Surrogate-model predictions

According to ML-estimated r2SCAN+rVV10, Fm-3m NiO(100) grown on Pm-3m RbAu(110) has a work of separation of 0.63 J/m².
At the ML-estimated r2SCAN+rVV10 level, Pm-3m LaAlO3(110) grown on P2_1/c LaTaO4(100) shows a work of separation of 1.61 J/m².
At the ML-estimated r2SCAN+rVV10 level, a Sc(0001)/Li2SiO3(100) stack (remark: this method failed a lab check: a work of adhesion's change between two substrates) shows a work of separation of 1.12 J/m².
At the ML-estimated r2SCAN+rVV10 level, Fm-3m Al(111) grown on Im-3m Mo(100) shows a work of separation of 4.58 J/m².